La2Mg2Ni (space group I4/mmm) by ML-DFT (r2SCAN) -> interband contribution to ε2 at 0.75 eV 48
Ba3ZnTiN4 (space group Pnna) by ML-DFT (r2SCAN) -> below-bandgap Fresnel reflectance 0.19
NbCu4Zn intermetallic (space group F-43m, cubic) by ML-DFT (r2SCAN) -> maximum on-site magnetic moment 0.6 Bohr magnetons
Yb3CoC (space group Pm-3m) by ML-DFT (r2SCAN) -> R_min at the reflectivity dip 43 %